Estimated by a model fitted to DFT

hexagonal ScB2(10-11)/cubic RuAl(110) interface by ML-r²SCAN+rVV10 => work of separation (WoS) 3.98 J/m2
Y(0001) bonded to Ti-terminated Ti2AlC(0001) by ML-r²SCAN+rVV10 (remark: this method has passed no lab check, and failed one on pairs that react) => interfacial cleavage energy 3.05 J/m2
hexagonal MnBi(10-10)/pyrochlore La2Zr2O7(110) interface by ML-r²SCAN+rVV10 (remark: this method failed a lab check: work of separation) => work of separation (WoS) 0.52 J/m2
P21/m Pt6Si5(001) on R-3m RbDyO2(0001) by ML-r²SCAN+rVV10 (remark: this method failed a lab check: work of separation) => work of separation (WoS) 0.7 J/m2
hexagonal YCu5(10-10)/α-Pt2Si(101) interface by ML-r²SCAN+rVV10 => work of separation (WoS) 3.28 J/m2
fluorite-type PtIn2(110)/hexagonal Sm(0001) interface by ML-r²SCAN+rVV10 => work of separation (WoS) 2.5 J/m2
Pa-3 MgSe2(100) on P42/mnm ZnF2(110) by ML-r²SCAN+rVV10 => work of separation (WoS) 1 J/m2
hexagonal Tb(0001)/bcc W(111) interface by ML-r²SCAN+rVV10 => work of separation (WoS) 4.21 J/m2